Surrogate-model predictions

Task: estimate the surrogate r2SCAN result for Pd migration by the vacancy mechanism in TaN in P-6m2 (WC-type, on N's site, paired with a vacancy of N).
Answer: migration barrier 4.9 eV

Task: estimate the estimated HSE06 result for niobium diffusing interstitially in ordered zinc-blende GeSi in F-43m (q = -1).
Answer: migration barrier 1.78 eV